Estimates, from a fitted model

Columns: ML-estimated hardness [GPa]; ML-estimated compression modulus [GPa]; ML-estimated Young's modulus [GPa]; ML-estimated coefficient of linear thermal expansion [×10⁻⁶ K⁻¹]; ML-estimated volume per atom [Å³]
ZrFeSi4 (Pbam) is 12, 151, 260, 10.0, 14.20
Sr3N2 is 3.4, 61, 69, 15.6, 22.8
Cr2RuB2 is 14, 266, 400, 8.5, 9.61
Fe2SeO2 is 4.0, 85, 90, 14.7, 13.45
SmCr0.93Ge2.96Si0.04 is 5.2, 91, 140, 14.2, 18.11
CeCo2Ge1.75Si0.25 is 6.8, 111, 170, 12.4, 16.52
Mo4As3 is 8, 155, 230, 8.3, 16.49
Rh11In8 is 4.8, 159, 170, 11.1, 16.56
Bi3AsS3 is 1.0, 37.3, 44, 15.4, 26.3
MnNi2Si is 3.9, 168, 130, 13.1, 11.65
Dy3Y6TaO16 is 8, 152, 190, 8.6, 14.03
Al1.08Ta0.1Ti0.738W0.082 (P4/mmm) is 4.7, 122, 190, 10.5, 16.19
LaAl3B is 5.4, 90, 150, 11.4, 18.46
Ti0.27W0.73C is 28, 368, 526, 6.3, 10.34
Fe2.01Cu0.0225Mn0.0075Re2.98O8 is 8, 177, 170, 6.1, 11.08
B13Se2 is 26, 152, 370, 5.7, 9.32
Al0.16Fe0.84Ga is 5.8, 129, 160, 16.1, 13.65
TeC2S2O4 is 2.0, 14.5, 21, 24.3, 17.09
SiF3 (Pm-3n, #223) is 2.7, 11.6, 21, 23.7, 16.17
Ta0.93CW0.07 (Fm-3m, #225) is 19, 352, 510, 6.8, 10.97
Ti2Re6Si2Sn3C3 is 6.4, 196, 230, 7.2, 14.44
ZrVHfTiC is 8, 135, 190, 6.8, 16.14
CoHS2 is 3.7, 64, 90, 12.4, 14.11
CoMn2 (Cmcm, #63) is 5.6, 130, 210, 13.9, 12.17
BaTi3Bi4 is 2.3, 54, 71, 15.0, 26.6
Cu2ZnSn0.42Ge0.58S4 is 3.6, 78, 80, 9.6, 19.26
Ca4IGe4 is 3.3, 44.1, 65, 17.6, 26.3
Ce2ErClO4 is 5.9, 96, 120, 11.9, 16.82
Dy0.85Eu0.15 is 0.45, 27.3, 42, 14.9, 35.1
Nd2CoB10 is 24, 187, 360, 7.3, 10.08
Na2PbO2 is 2.2, 37.1, 53, 22.8, 17.03
TiSi0.92Ge0.08O4 is 12, 140, 190, 4.9, 11.65